## Sr<sub>7</sub>Sb<sub>2</sub>F<sub>20</sub> (P-1)
ML-r2SCAN+rVV10 results
static k value: 10.1

## Cu<sub>2</sub>NiIr<sub>4</sub>Pd<sub>8</sub>Rh<sub>9</sub> (Cm)
ML-r2SCAN results
Drude plasma energy ħΩ_p: 3.93 eV

## C18H20Cu2Pu2V2O4S2 (P-1), (10-1) surface, from the bulk band edges
ML-r2SCAN+rVV10 results
VBM depth below vacuum: 4.69 eV

## MoIr<sub>3</sub>F<sub>2</sub> (P-3m1)
ML-r2SCAN results
predicted band gap: 0.00 eV

## Ti<sub>6</sub>V<sub>8</sub>Ir<sub>15</sub> (Fm-3m)
ML-r2SCAN results
shear modulus: 114 GPa

## MgNiGeO4 (Pm)
ML-r2SCAN+U, with HSE06's ε∞ results
static k value: 8.5

## a-Se<sub>0.69</sub>Ge<sub>0.21</sub>Te<sub>0.1</sub>
ML-r2SCAN with HSE06's shift results
remark: a learned potential made the glass; this method failed a lab check
predicted E<sub>g</sub> (Tauc): 1.51 eV

## Zr(0001) on TaB(111) (CrB structure)
ML-r2SCAN+rVV10 results
remark: this method failed a lab check
interfacial work of separation: 4.45 J m⁻²

## MgSeO<sub>4</sub> (Pnma), (0 2 1) surface
ML-r2SCAN+rVV10 results
γ<sub>surf</sub>: 0.74 J m⁻²

## SrWO<sub>4</sub>(112) (I4<sub>1</sub>/a) on top of Ba<sub>2</sub>ZrO<sub>4</sub>(001) (I4/mmm)
ML-r2SCAN+rVV10 with HSE06 band edges results
VBO (SrWO<sub>4</sub> relative to Ba<sub>2</sub>ZrO<sub>4</sub>): -1.86 eV

## SrMg<sub>3</sub>(PtO<sub>3</sub>)<sub>4</sub> (R32)
ML-r2SCAN results
ion-clamped dielectric constant: 5.69

## Lu<sub>2</sub>Ge<sub>2</sub>O<sub>7</sub> (C2/m), vacancy on the oxygen sublattice
an ML model of the study of a defect (r2SCAN, against HSE06's band edges) results
remark: further charges may be stable
defect formation energy at mid-gap under the most favorable growth conditions: 0.64 eV

## Li<sub>5</sub>V<sub>4</sub>N<sub>8</sub> (P1)
ML-r2SCAN results
K<sub>0</sub>: 86 GPa

## AgMg(110) on NaCl(001) (rock salt structure)
ML-r2SCAN+rVV10 results
remark: this method failed a lab check
interfacial work of separation: 0.28 J m⁻²

## CuNbO<sub>3</sub> (R-3), (10-14) surface, from the bulk band edges
ML-r2SCAN results
VBM depth below vacuum: 5.61 eV

## Mo<sub>3</sub>Ag/HfO<sub>2</sub> stack, with 2 O/nm² at the interface
ML-r2SCAN results
remark: a learned potential made the glass
unrelaxed work of adhesion: 2.26 J m⁻²

## CaY<sub>3</sub>PdAu<sub>3</sub>Si<sub>4</sub> (C2/m), (0 1 0) surface
ML-r2SCAN results
γ<sub>surf</sub>: 1.50 J m⁻²

## Ba<sub>x</sub>Pb<sub>1−x</sub>HfO<sub>3</sub> (x = 0.5)/BaTiO<sub>3</sub> heterostructure, coherently strained to (001)-oriented LaScO<sub>3</sub>
an ML model of a dielectric-dependent hybrid with spin–orbit coupling results
remark: this method failed a lab check
CBO (BaTiO<sub>3</sub> relative to Ba<sub>0.5</sub>Pb<sub>0.5</sub>HfO<sub>3</sub>): -1.18 eV

## O-terminated diamond(110) contacted by VNi<sub>3</sub>
ML-r2SCAN results
areal energy density of the interface: -1.35 J m⁻²

## Gd<sub>2</sub>Sn<sub>2</sub>O<sub>7</sub>(110) (Fd-3m)/InSe(0001) (P-6m2) interface
ML-r2SCAN+rVV10 results
remark: this method failed a lab check
interfacial work of separation: 0.26 J m⁻²

## KTl<sub>15</sub>Bi<sub>4</sub> (P4/mmm), (1 0 3) surface
ML-r2SCAN+rVV10 results
γ<sub>surf</sub>: 0.45 J m⁻²

## TaTi<sub>7</sub>Tl<sub>7</sub>Pd<sub>14</sub>O<sub>37</sub> (F222)
ML-r2SCAN results
K<sub>0</sub>: 119 GPa

## Te<sub>3</sub>SeO<sub>8</sub>(001) (P-1) on top of AgGaS<sub>2</sub>(110) (I-42d)
ML-r2SCAN+rVV10 with HSE06 band edges results
VBO (Te<sub>3</sub>SeO<sub>8</sub> relative to AgGaS<sub>2</sub>): -1.40 eV

## BaAl(AuO<sub>3</sub>)F<sub>2</sub> (P-62c), (10-10) surface, from the bulk band edges
ML-r2SCAN results
VBM depth below vacuum: 5.61 eV